Output of a DFT surrogate for materials that may not exist (not simulated directly).

1. silica–La$_{3}$Cd interface: ML-r2SCAN (remark: a learned potential made the glass) unrelaxed work of separation 2.61 J/m²